Surrogate-model predictions

Crystal, Case, Functional, Remark, Result
4H-SiC, Sb_Si substitution paired with the C vacancy, surrogate HSE06, -, pair binding energy for a Fermi level at the valence band's top 0.04 eV
wurtzite GaN, interstitial Co adjacent to a single As atom replacing N, ML-predicted HSE06, shallow levels aren't counted, transition level for +2/+1 relative to the VBM 1.43 eV